Surrogate-model predictions

ML-r2SCAN+rVV10 run on film of AlN(101̄0) [P6₃mc] on GaO₂H(100) [Pnma] finished: work of separation = 1.57 J/m^2
ML-r2SCAN+rVV10 run on film of Mg₃NF₃(100) [Pm3̄m] on AgLaOS(102) [P4/nmm] finished: work of separation = 1.13 J/m^2
ML-r2SCAN+rVV10 run on film of NiSb(101̄1) [P6₃/mmc] on CoPt(100) [P4/mmm] finished: work of separation = 3.67 J/m^2
ML-r2SCAN+rVV10 run on film of Co₂Si(100) [Pnma] on Ba₂OTe(001) [P4/nmm] (remark: this method failed a lab check: work of separation) finished: work of separation = 1.53 J/m^2